crystal; space group; method; ε″ (interband, 1 eV)
Zr3Pt2PdCu3; P-62m; ML-r2SCAN; 33.7
AlPt2Ti2; P4/mbm; ML-r2SCAN; 40.6